* amorphous Se-As-Ge (26 at.% As and 19 at.% Ge, balance Se): ML-r2SCAN with HSE06's shift (remark: a learned potential made the glass; this method failed a lab check) estimated optical gap E$_{opt}$ from Tauc extrapolation 1.50 eV
* amorphous Se-Ag-In (27 at.% Ag and 5 at.% In, balance Se): ML-r2SCAN with HSE06's shift (remark: a learned potential made the glass; this method failed a lab check) estimated optical gap E$_{opt}$ from Tauc extrapolation 0.72 eV
* amorphous Se-Ge-C-S (27 at.% Ge, 7 at.% C and 5 at.% S, balance Se): ML-r2SCAN with HSE06's shift (remark: a learned potential made the glass; this method failed a lab check) estimated optical gap E$_{opt}$ from Tauc extrapolation 1.72 eV
* amorphous ZrLaYON (23.3 at.% Zr, 8.9 at.% La, 4.8 at.% Y, 54.8 at.% O and 8.2 at.% N): ML-r2SCAN with HSE06's shift (remark: a learned potential made the glass; this method failed a lab check) estimated optical gap E$_{opt}$ from Tauc extrapolation 3.84 eV
* amorphous hafnium yttrium tantalum gallium oxide (Hf$_{0.49}$Y$_{0.34}$Ta$_{0.11}$Ga$_{0.06}$O$_{1.855}$): ML-r2SCAN with HSE06's shift (remark: a learned potential made the glass; this method failed a lab check) estimated optical gap E$_{opt}$ from Tauc extrapolation 5.17 eV
* amorphous sodium zirconium hafnium oxide (Na$_{0.54}$Zr$_{0.29}$Hf$_{0.17}$O$_{1.19}$): ML-r2SCAN with HSE06's shift (remark: a learned potential made the glass; this method failed a lab check) estimated optical gap E$_{opt}$ from Tauc extrapolation 5.09 eV
* amorphous Te-Se-Sb (33 at.% Se and 16 at.% Sb, balance Te): ML-r2SCAN with HSE06's shift (remark: a learned potential made the glass; this method failed a lab check) estimated optical gap E$_{opt}$ from Tauc extrapolation 0.67 eV
* amorphous bismuth niobium titanium aluminum oxide (Bi$_{0.56}$Nb$_{0.27}$Ti$_{0.1}$Al$_{0.07}$O$_{1.82}$): ML-r2SCAN with HSE06's shift (remark: a learned potential made the glass; this method failed a lab check) estimated optical gap E$_{opt}$ from Tauc extrapolation 3.68 eV
* melt-quenched amorphous Ta0.53Ge0.29Al0.14Nb0.04O2.21: ML-r2SCAN with HSE06's shift (remark: a learned potential made the glass; this method failed a lab check) estimated optical gap E$_{opt}$ from Tauc extrapolation 4.82 eV
* amorphous Te-Hf-O (cation ratio Te:Hf = 74:26): ML-r2SCAN with HSE06's shift (remark: a learned potential made the glass; this method failed a lab check) estimated optical gap E$_{opt}$ from Tauc extrapolation 3.70 eV
* amorphous Se-Te-B (44 at.% Te and 5 at.% B, balance Se): ML-r2SCAN with HSE06's shift (remark: a learned potential made the glass; this method failed a lab check) estimated optical gap E$_{opt}$ from Tauc extrapolation 0.78 eV
* amorphous Ga-Se-Te (34 at.% Se and 19 at.% Te, balance Ga): ML-r2SCAN with HSE06's shift (remark: a learned potential made the glass; this method failed a lab check) estimated optical gap E$_{opt}$ from Tauc extrapolation 1.29 eV